Surrogate-model predictions

{"formula": "anatase TiO2", "case": "Se_i^+2", "xc": "surrogate r2SCAN", "long-range migration barrier [eV]": 1.23}
{"formula": "ZnS", "sg": "F-43m", "case": "vacancy-assisted Y on Zn sites (with V_Zn), q = -1, zinc-blende", "xc": "estimated r2SCAN", "migration enthalpy [eV]": 1.57}
{"formula": "SiGe", "case": "Br_i [+3], ordered zinc-blende", "xc": "ML-predicted HSE06", "diffusion barrier [eV]": 1.98}
{"formula": "TaC", "sg": "Fm-3m", "case": "Lu substituting Ta and migrating via a Ta vacancy, rock-salt", "xc": "ML-estimated r2SCAN", "rate-limiting migration barrier [eV]": 5.08}